CuPd(110)/CaO(110) interface by ML-r²SCAN+rVV10 with HSE06 band edges => Schottky barrier to the conduction band 2.59 eV